Machine-learning estimates:

[ML-r2SCAN meta-GGA] monoclinic Sc2B2Zn3 (C2/m, monoclinic) (remark: probably metallic, and in good metals electrons carry most of the heat): minimum lattice thermal conductivity = 1.34 W/(m K)